Surrogate-model predictions

With ML-estimated r²SCAN+rVV10, we obtain for TiSe(10-10) deposited on SrZrN2(10-14) (remark: this method failed a lab check: work of separation) an interface separation energy of 1.61 J/m2.
With ML-estimated r²SCAN+rVV10, we obtain for P63/mmc Ru(0001) on Fm-3m Ir(111) an interface separation energy of 6.3 J/m2.